Approximate values from a learned model for possibly hypothetical materials (not simulated directly)

Calculations on Fe4ScMnSi4 [P4/mmm, #123] with ML-r²SCAN yield a density of states at the Fermi level of 0.41 per eV per atom. Calculations on AlNiCa [Pnma, #62] with ML-r²SCAN yield a density of states at the Fermi level of 0.51 per eV per atom. With ML-r²SCAN, we obtain for AgPt2MgCa4 [R-3m, #166] a density of states at the Fermi level of 0.57 per eV per atom. With ML-r²SCAN+rVV10, we obtain for Ba3Te2 [R-3m, #166] a density of states at the Fermi level of 0.44 per eV per atom. With ML-r²SCAN, we obtain for Y12LaO19 [P63mc, #186] a density of states at the Fermi level of 0.10 per eV per atom. With ML-r²SCAN+rVV10, we obtain for Ni3Zn2Mg4Se9 [P21/m, #11] a density of states at the Fermi level of 0.20 per eV per atom. Calculations on Y8SnSi3S4 [R-3m] with ML-r²SCAN yield a density of states at the Fermi level of 0.19 per eV per atom. With ML-r²SCAN, we obtain for Sr2Pd7Al12 [P-6] a density of states at the Fermi level of 0.33 per eV per atom. Calculations on Rh3CaSb2 [C2/m, #12] with ML-r²SCAN yield a density of states at the Fermi level of 0.44 per eV per atom. With ML-r²SCAN, we obtain for TaBe2Ni6Te2Pd5 [P222, #16] a density of states at the Fermi level of 0.55 per eV per atom. With ML-r²SCAN, we obtain for AlSnLa [Cmcm, #63] a density of states at the Fermi level of 0.32 per eV per atom. With ML-r²SCAN, we obtain for In7Sr2B [P-4m2, #115] a density of states at the Fermi level of 0.24 per eV per atom. Calculations on RuTeO2 [C2/m, #12] with ML-r²SCAN+U yield a density of states at the Fermi level of 0.30 per eV per atom. Calculations on RhNi2Nb18Ti4Ta6 [P1, #1] with ML-r²SCAN yield a density of states at the Fermi level of 1.2 per eV per atom. With ML-r²SCAN, we obtain for BaLaAl2Si3Ni3 [P321, #150] a density of states at the Fermi level of 0.44 per eV per atom. Calculations on Y3Be4In3B2Rh14 [P23, #195] with ML-r²SCAN yield a density of states at the Fermi level of 0.39 per eV per atom.